Surrogate-model predictions

When Fm-3m Pd(100) on Aea2 Si2CN4(100) is calculated with ML-predicted r²SCAN+rVV10 (remark: this method failed a lab check: work of separation), the work of separation per unit area is 1.7 J m⁻². When Pa-3 PdSb2(100) on Fm-3m Mg2Ge(110) is calculated with ML-predicted r²SCAN+rVV10 (remark: this method failed a lab check: work of separation), the work of separation per unit area is 1.2 J m⁻². We ran ML-predicted r²SCAN+rVV10 on La(111) on top of YVO₄(110) (remark: this method failed a lab check: a work of adhesion's change between two substrates) and found that its interface separation energy is 1.5 J m⁻². We ran ML-predicted r²SCAN+rVV10 on ZrTe₂(0001) grown on NbSe₂(0001) and found that its work of separation per unit area is 0.3 J m⁻². We ran ML-predicted r²SCAN+rVV10 on P63/mmc Zr2N2S(0001) on R-3m NaRhO2(10-14) and found that its work of separation per unit area is 1.7 J m⁻². We ran ML-predicted r²SCAN+rVV10 on MgI₂(011̄1) grown on ilmenite-type CaSnO₃(011̄2) and found that its work of separation per unit area is 0.8 J m⁻². When PdAs₂(110) grown on RbNdS₂(101̄4) is calculated with ML-predicted r²SCAN+rVV10 (remark: this method failed a lab check: work of separation), the work of separation per unit area is 0.5 J m⁻². We ran ML-predicted r²SCAN+rVV10 on Fm-3m Pt(111) on P3121 AlPO4(0001) (remark: this method failed a lab check: work of separation) and found that its work of separation per unit area is 1.6 J m⁻².